Mn$_5$Ni$_2$(0001) surface (space group R$\bar{3}$m) by ML-r²SCAN -> E$_{vac}$ − E$_F$ 3.9 eV
GaAs/Hg0.5Mg0.5S0.5625Se0.4375 on InP(001) by ML-HSE06+SOC (remark: this method failed a lab check) -> E$_v$(GaAs) - E$_v$(Hg$_{0.5}$Mg$_{0.5}$S$_{0.5625}$Se$_{0.4375}$) 1.2 eV
(NH$_4$)$_2$PaF$_7$(1 0 $\bar{1}$) surface (space group P2$_1$/c), from the bulk band edges by ML-r²SCAN+rVV10 -> E$_{vac}$ − E$_{VBM}$ 8.9 eV
CsAgI$_2$(2 1 1) surface (space group I4/mcm) by ML-r²SCAN -> surface formation energy 0.1 J m⁻²